Surrogate-model predictions

Crystal & Symmetry & System & Method & Remark & Result \\
\hline
ferroelectric orthorhombic HfO2 & - & complex of a Si_Hf substitution and a Cu atom at an interstitial site & ML-HSE06 & shallow levels aren't counted & +3/+2 ionization level above the VBM 0.69 eV \\
Al2O3 & - & interstitial Te atoms in the 0 charge state, corundum & ML-HSE06 & - & migration barrier 1.57 eV \\
4H-SiC & - & Ti on Si's site next to interstitial Cl & estimated HSE06 & - & binding energy (positive if they attract) (Ti_Si(0) + Cl_i(+1) → Ti_Si–Cl_i(+1)) 0.92 eV \\
HfZrO4 & Pc & Y_Hf substitutional defect and the Zr interstitial on neighbouring sites, an ordered alloy & surrogate HSE06 & - & defect-pair binding energy for Y_Hf(-1) + Zr_i(-1) → Y_Hf–Zr_i(-2) 0.12 eV \\